ML estimates for real and hypothetical materials (not simulated directly).

Crystal  Theory  Remark  Work of separation (WoS) [J/m²]
P6/mmm YGa2(10-11)/P21/m vanadium pentoxide (001) stack  ML-r²SCAN+rVV10  this method failed a lab check  2.7
Amm2 barium titanate (010)/Pbcm lead(II) oxide (100) stack  ML-r²SCAN+rVV10  this method failed a lab check  0.4
Pm-3m FeNi3(100)/Fddd indium oxyfluoride (011) stack  ML-r²SCAN+rVV10  this method failed a lab check  1.8
I-42m Cu2WS4(001) on Fm-3m Mg2Ge(110)  ML-r²SCAN+rVV10  this method failed a lab check  0.4
P-4m2 Si3Ge(210) [diamond structure (310)] on Fm-3m VN(100)  ML-r²SCAN+rVV10  this method failed a lab check  1.5
I4/mmm Mn3Ga(112)/Pnma iron monoboride (001) stack  ML-r²SCAN+rVV10  this method failed a lab check  3.7
P63/mmc manganese arsenide (10-10)/Ia-3 scandium oxide (110) stack  ML-r²SCAN+rVV10  this method failed a lab check  0.8
Fm-3m hafnium nitride (100)/P42/mnm iron trigallide (001) stack  ML-r²SCAN+rVV10  this method failed a lab check  2.3
C2/c strontium dialuminate (100)/Fd-3m ZrMo2(110) stack  ML-r²SCAN+rVV10  this method failed a lab check  2.0
Fd-3m MgIn2S4(100) on Imma Be2ZrSe4(001) [spinel (100)]  ML-r²SCAN+rVV10  this method failed a lab check  0.6
P63/mmc Mg(0001) on P21/c MoO2(100), fit 2  ML-r²SCAN+rVV10  this method failed a lab check  1.7
P63/mcm Hf5Al3N(10-10)/P-3m1 zirconium disulfide (0001) stack  ML-r²SCAN+rVV10  this method failed a lab check  1.5
P42/nmc ZrO2(101) on P-3c1 Mg4Ta2O9(0001), fit 2  ML-r²SCAN+rVV10  this method failed a lab check  1.0
Fd-3m LiGa(110)/R-3c lanthanum aluminate (10-14) stack  ML-r²SCAN+rVV10  this method failed a lab check  1.3
P63/mmc Mo2GaC(0001)/P4/nmm praseodymium oxyiodide (001) stack, fit 2  ML-r²SCAN+rVV10  this method failed a lab check  0.7
I-42m silver zinc tin sulfide (001)/I-42d CuBSe2(110) stack  ML-r²SCAN+rVV10  this method failed a lab check  0.3